BaRaSn2P2F2 (space group P-3m1) by ML-r²SCAN => hole mass 0.56 m_e
Sr2Rh3ZnGa4 (space group P-4m2, #115) by ML-r²SCAN => estimated band gap 0.00 eV
BaBe2(BO3)F3 (space group P63, #173) by ML-HSE06 => estimated band gap 8.57 eV
Sr2Al4GaFe3O14 (space group P1) by ML-r²SCAN => static permittivity 10.5